Neural-network predictions for possibly hypothetical materials

[ML-r2SCAN meta-GGA] SnAg₄Zn₃Zr₂Ba₂ (P4/mmm): interband imaginary permittivity ε″ at 0.5 eV = 46